Estimates, from a fitted model

# ML-estimated characteristic Debye temperature [K]; ML-estimated melting temperature T_m [kelvin]
Sn-Pd compound Sn$_3$Pd$_8$ is 298 1500
strontium iron ruthenium phosphide SrFe$_{0.8}$Ru$_{0.2}$P is 319 1600
LiOs2As2 is 289 1600
Nb-In compound Nb$_6$In$_7$ is 294 1600
In(MnSn)6 is 293 1100
GeAu$_5$ [R32] is 138 900
HoFe2Si2 is 418 1800
neodymium platinum telluride Nd$_{0.4}$Pt$_{0.6}$Te$_2$ is 186 1400
Zr-Ni-Fe compound Zr$_2$Ni$_{0.39}$Fe$_{0.61}$ is 238 1300
hafnium tin oxide Hf$_{0.3}$Sn$_{0.7}$O$_2$ is 534 2300
indium iron antimonide In$_{0.79}$Fe$_{0.21}$Sb is 192 730
manganese antimonide MnSb$_2$ is 246 990
ZrTi$_2$NiAs$_4$Au$_3$ is 247 1300
Sr-Cd-Rh compound SrCd$_2$Rh is 201 1100
strontium cobalt ruthenium oxide SrCo$_3$Ru$_4$O$_{12}$ is 501 1600
dysprosium silver phosphide DyAgP$_2$ is 314 1400
Sr2CuTe0.83Mo0.17O6 [I4/m] is 397 1700
In$_3$As$_2$H$_2$O$_{10}$ is 368 1300
YTaTiMoW is 268 1900
Cd3La1.99Se0.01 is 179 1200
Al-Pt-Ni-Fe compound Al$_{2.9285}$Pt$_{0.06}$Ni$_{1.9895}$Fe$_{0.022}$ is 569 1600
LaCo$_2$Cl$_2$O is 260 1200
YPd2F is 264 1500
sodium lithium vanadium oxide Na$_{0.78}$Li$_{0.22}$VO$_3$ is 385 860
Ba2NSi3 is 287 1400
Cu$_2$ZnSn$_{0.42}$Ge$_{0.58}$Se$_4$ is 256 1100
rubidium cesium chloride Rb$_{0.9}$Cs$_{0.1}$Cl [Fm$\bar{3}$m] is 162 940
Si0.85Ti0.15O2 is 578 1400
RbH$_4$O$_2$F is 272 510
dysprosium nickel selenide DyNiSe is 257 1700
zirconium zinc nitride Zr$_3$ZnN is 391 2000
Hf-Ir compound HfIr$_2$ is 290 2800